| crystal | method | remark | electron barrier [eV] |
|---|---|---|---|
| RuAl(110) (Pm-3m)/MgO(100) (Fm-3m) Schottky contact | ML-r2SCAN+rVV10 with HSE06 band edges | this method failed a lab check | 3.4 |